Machine-learning estimates (not calculations).

amorphous (SiO<sub>2</sub>)<sub>0.772</sub>(P<sub>2</sub>O<sub>5</sub>)<sub>0.14</sub>(La<sub>2</sub>O<sub>3</sub>)<sub>0.029</sub>(BaO)<sub>0.058</sub> by ML-r2SCAN+rVV10 (remark: a learned potential made the glass) → formation energy -2.9 eV/atom
amorphous (SnO<sub>2</sub>)<sub>0.798</sub>(ZnO)<sub>0.138</sub>(Al<sub>2</sub>O<sub>3</sub>)<sub>0.064</sub> by ML-r2SCAN+rVV10 (remark: a learned potential made the glass) → formation energy -1.9 eV/atom
amorphous (ZnO)<sub>0.838</sub>(WO<sub>3</sub>)<sub>0.115</sub>(In<sub>2</sub>O<sub>3</sub>)<sub>0.047</sub> by ML-r2SCAN+rVV10 (remark: a learned potential made the glass) → formation energy -1.7 eV/atom
amorphous W<sub>10</sub>Si<sub>52</sub>B<sub>5</sub>P<sub>33</sub> by ML-DFT-r2SCAN (remark: a learned potential made the glass) → formation energy 0.1 eV/atom
amorphous Si<sub>54</sub>Sb<sub>33</sub>Se<sub>13</sub> by ML-r2SCAN+rVV10 (remark: a learned potential made the glass) → formation energy 0.1 eV/atom
amorphous Si<sub>0.5</sub>Y<sub>0.5</sub>O<sub>1.085</sub>N<sub>0.443</sub> by ML-r2SCAN+rVV10 (remark: a learned potential made the glass) → formation energy -2.9 eV/atom
amorphous Si<sub>40</sub>C<sub>54</sub>H<sub>6</sub> (at.%, ρ = 2.391 g/cm³) by ML-r2SCAN+rVV10 (remark: a learned potential made the glass) → formation energy 0.3 eV/atom
amorphous Si67La33 oxide by ML-r2SCAN+rVV10 (remark: a learned potential made the glass) → formation energy -3.3 eV/atom
amorphous Si61Ba21Al10Ca8 oxynitride with 58% N by ML-r2SCAN+rVV10 (remark: a learned potential made the glass) → formation energy -2.0 eV/atom
amorphous (Al<sub>2</sub>O<sub>3</sub>)<sub>0.25</sub>(HfO<sub>2</sub>)<sub>0.395</sub>(SrO)<sub>0.289</sub>(Sc<sub>2</sub>O<sub>3</sub>)<sub>0.066</sub> by ML-r2SCAN+rVV10 (remark: a learned potential made the glass) → formation energy -3.5 eV/atom
amorphous Hf72Mo28 oxide by ML-r2SCAN+rVV10 (remark: a learned potential made the glass) → formation energy -3.3 eV/atom
amorphous Pb<sub>0.62</sub>Al<sub>0.27</sub>Zr<sub>0.11</sub>O<sub>1.084</sub>N<sub>0.107</sub> by ML-r2SCAN+rVV10 (remark: a learned potential made the glass) → formation energy -2.0 eV/atom